Estimated by a model fitted to DFT

1. cubic LuIr2(111) deposited on cubic InSb(111)A: ML-estimated r2SCAN+rVV10 (remark: this method failed a lab check: work of separation) work of separation W_sep 2.53 J/m^2